Estimates from a network trained on simulations

Co0.57La0.23Si0.14P0.06 metallic glass was studied in ML-r²SCAN (remark: a learned potential made the glass), where its per-atom formation energy equals -0.26 eV atom⁻¹. a-Ge0.59Te0.23Se0.18 was studied in ML-r2SCAN+rVV10 (remark: a learned potential made the glass), where its per-atom formation energy equals 0.04 eV atom⁻¹. Within ML-r2SCAN+rVV10, amorphous Ta60Al22Se18 oxide (remark: a learned potential made the glass) is found to have a per-atom formation energy of -2.77 eV atom⁻¹. Pt0.68P0.24Ni0.08 metallic glass was studied in ML-r²SCAN (remark: a learned potential made the glass), where its per-atom formation energy equals -0.32 eV atom⁻¹.